Surrogate-model predictions for real and hypothetical materials (not calculations):

Q: What does ML-r2SCAN give for La3Al10Cu4Au8 [P4/mmm]?
A: The imaginary dielectric function ε_2 (interband only) at 1.25 eV is 22.7.